Properties predicted by machine learning for known or invented materials.

ML-r²SCAN+rVV10 predicts that Ba3LaScS6 (space group R-3c, No. 167) has a me* of 1.45 mₑ.

ML-r²SCAN+rVV10 predicts that Na2YSbTe4 (space group P2/m) has a me* of 0.31 mₑ.

ML-DFT-r2SCAN predicts that Sr2ZnPbO5 (space group P-1, No. 2) has a me* of 0.39 mₑ.

ML-r²SCAN, without spin-orbit coupling, over all directions gives MoP2O6(P2O7) (space group P212121) a me* of 10.8 mₑ.

ML-DFT-r2SCAN gives Zn5ZrTi4O15 (space group Cmmm, No. 65) a me* of 1.63 mₑ.

ML-r²SCAN+rVV10 gives Cs8PdI6 (space group I4/mmm, No. 139) a me* of 1.01 mₑ.

ML-r²SCAN+rVV10 gives Se2Cl2 (diselenium dichloride) (space group Aea2, No. 41) a me* of 1.61 mₑ.

ML-r²SCAN+rVV10 predicts that Ba4Mg2CdTe3S6 (space group Cc) has a me* of 0.49 mₑ.

ML-r²SCAN+rVV10 predicts that Cu3Mg3MnO8 (space group P21, No. 4) has a me* of 3.2 mₑ.

ML-r²SCAN+rVV10 gives Tl4CrSnI9 (space group C2/m, No. 12) a me* of 2.38 mₑ.

ML-r²SCAN+rVV10 predicts that In2ZrI6 (space group R-3, No. 148) has a me* of 1.90 mₑ.

ML-r²SCAN+rVV10 gives Cs9Na3Mg4Mn2Se12 (space group C2/c) a me* of 0.34 mₑ.

ML-r²SCAN+rVV10 predicts that weberite Na2CuGaF7 has a me* of 18.2 mₑ.

ML-r²SCAN+rVV10 predicts that Se5P8 (space group C2/m, No. 12) has a me* of 0.59 mₑ.

ML-DFT-r2SCAN predicts that CuPtO2 (space group Pmna) has a me* of 2.57 mₑ.

ML-r²SCAN+rVV10 predicts that CsAuUSeS2 (space group Cmcm, No. 63) has a me* of 4.1 mₑ.

ML-DFT-r2SCAN predicts that Ga2SbS4 (space group P4/nnc, No. 126) has a me* of 2.13 mₑ.

ML-HSE06 with spin-orbit coupling where it matters, over all directions predicts that Mg3Al2N4 (space group C2/c) has a me* of 0.30 mₑ.

ML-DFT-r2SCAN gives KCaSF (space group Pnma, No. 62) a me* of 0.54 mₑ.

ML-r²SCAN+rVV10 predicts that KBeInF4 (space group P21/m, No. 11) has a me* of 0.85 mₑ.

ML-r²SCAN+rVV10 predicts that In2Te5 (diindium pentatelluride) (space group I4/m, No. 87) has a me* of 0.272 mₑ.

ML-DFT-r2SCAN gives Sr2Th2P3N (space group P3) a me* of 0.54 mₑ.

ML-DFT-r2SCAN gives Mg3B2I8Br4 (space group P-3, No. 147) a me* of 1.57 mₑ.

ML-DFT-r2SCAN predicts that Cs2SrP2O6 (space group C2/m, No. 12) has a me* of 0.67 mₑ.

ML-DFT-r2SCAN gives Na2BaSi2O6 (space group Fdd2, No. 43) a me* of 0.47 mₑ.

ML-r²SCAN+rVV10 gives CsRbMg3Br8 (space group C2/m) a me* of 0.35 mₑ.

ML-DFT-r2SCAN predicts that Sc2TlF9 (space group P-3m1) has a me* of 1.09 mₑ.

ML-DFT-r2SCAN gives Tb4Zr2O7S3 (space group I41/amd, No. 141) a me* of 0.92 mₑ.

ML-DFT-r2SCAN gives InWO4F (space group C2/m, No. 12) a me* of 2.53 mₑ.

ML-DFT-r2SCAN gives ZrZn2As4O12 (space group P21/m, No. 11) a me* of 1.57 mₑ.

ML-HSE06 with spin-orbit coupling where it matters, over all directions gives K24Ir8O33 (space group Fmm2, No. 42) a me* of 11.9 mₑ.

ML-DFT-r2SCAN predicts that GaSnF5 (space group Immm, No. 71) has a me* of 0.73 mₑ.